# Approximate values from a learned model for real and hypothetical materials (not calculations)

- potassium bromate (space group R3m): ML-hybrid DFT (HSE06) predicted band gap 5.22 eV
- CaBaSnO4 (space group Imma): ML-hybrid DFT (HSE06) predicted band gap 3.99 eV
- MgAl2GeSb4 (space group I-42m): ML-hybrid DFT (HSE06) predicted band gap 1.04 eV
- kesterite Ag2ZnSiSe4: ML-HSE06 with spin-orbit coupling predicted band gap 1.90 eV
- Ni2FeInMo2O8 (space group Pmma): ML-hybrid DFT (HSE06) predicted band gap 1.65 eV
- Li2MgGeSe4 (space group P1): ML-hybrid DFT (HSE06) predicted band gap 2.98 eV
- Cs4Hg2PdSn (space group Pmmn): ML-hybrid DFT (HSE06) predicted band gap 0.28 eV
- Ga4SnSe2Te (space group I-42m): ML-HSE06+D3 predicted band gap 0.82 eV
- In6IrO12 (space group R-3): ML-hybrid DFT (HSE06) predicted band gap 1.99 eV
- Ba2GeSe2S2 (space group P21/m): ML-hybrid DFT (HSE06) predicted band gap 2.80 eV
- Rb4TiSnH12S12 (space group Cm): ML-hybrid DFT (HSE06) predicted band gap 2.92 eV
- Pt8CrO4(TeO4)7 (space group P-4): ML-GW (G0W0 from HSE06) predicted band gap 2.35 eV
- Mg2HgBe2S5 (space group C2): ML-hybrid DFT (HSE06) predicted band gap 3.53 eV
- MgZrMn6Bi2Se12 (space group P-31m): ML-hybrid DFT (HSE06) predicted band gap 1.14 eV
- Rb2OsCl6 (space group I4/mmm): ML-hybrid DFT (HSE06) predicted band gap 1.57 eV
- LaMnInS3 (space group P21/m): ML-DD-RSH-CAM with spin-orbit coupling predicted band gap 2.44 eV
- Ba6Ce4Cl3O10F (space group P21): ML-hybrid DFT (HSE06) predicted band gap 1.82 eV
- LuMgScHfO6 (space group P21): ML-hybrid DFT (HSE06) predicted band gap 6.58 eV
- C20H24Br2N8O6S2 (space group P-1): ML-GW (G0W0 from r2SCAN) predicted band gap 4.92 eV
- Sr2Cu2SnBiS4 (space group P-1): ML-G0W0 with spin-orbit coupling predicted band gap 0.80 eV
- Sr3MnV4As8O32 (space group P21/c): ML-hybrid DFT (HSE06) predicted band gap 2.82 eV
- C13H11FO4 (space group P-1): ML-hybrid DFT (HSE06) predicted band gap 3.67 eV
- SrBiO2Cl (space group P21/m): ML-hybrid DFT (HSE06) predicted band gap 4.49 eV
- ZrSnPb5O14 (space group I41/amd): ML-hybrid DFT (HSE06) predicted band gap 1.40 eV
- Hf2Mg8Hg2S15 (space group Pccn): ML-hybrid DFT (HSE06) predicted band gap 2.01 eV
- Ca8NiPt3As8 (space group C2/m): ML-hybrid DFT (HSE06) predicted band gap 0.00 eV
- Rb2SnTe3O12 (space group R-3m): ML-GW (G0W0 from r2SCAN) predicted band gap 3.62 eV
- magnesium gallium oxide (space group P-6): ML-hybrid DFT (HSE06) predicted band gap 4.00 eV
- AsP3Ru4O12 (space group P-1): ML-hybrid DFT (HSE06) predicted band gap 1.73 eV
- SrAl3PTe4 (space group P1): ML-evGW0 predicted band gap 2.97 eV
- Ag2CdGeS4 (space group I-4): ML-GW (G0W0 from r2SCAN) predicted band gap 1.88 eV
- Pu2VPO8 (space group Cc): ML-hybrid DFT (HSE06) predicted band gap 2.24 eV